SrGaNO is described by an ML-estimated indentation hardness of 9.5 GPa.

Na3Ni60 is described by an ML-estimated indentation hardness of 1.20 GPa.